Rough figures, taken from calculations and perturbed at random.

For reference, the approximate HSE06 association energy (positive means attraction) for neutral defects for Ti on Si's site next to interstitial C in 4H-SiC (P63mc) is about 1.43 eV.
Evaluating the association energy (positive means attraction) for neutral defects for the C_Si–Pt_Si pair in diamond cubic silicon (Fd-3m) with approximate HSE06 gives about 0.6 eV.
For the H_i–N_i pair in diamond cubic silicon, the association energy (positive means attraction) for neutral defects expected from approximate HSE06 is 2.8 eV.
In the case of the Cl_Te–H_i pair in ZnTe (zinc telluride) (F-43m), the association energy (positive means attraction) for neutral defects from approximate HSE06 is 2.5 eV.
This section concerns the Al_Zn–H_i pair in zincblende zinc sulfide, whose association energy (positive means attraction) for neutral defects in approximate HSE06 is about 2.8 eV.
